Formula, Symmetry, Method, Total (electronic + ionic) dielectric constant
UK3Te4, P2/c, ML-r2SCAN+rVV10 and PBEsol+U, 13.2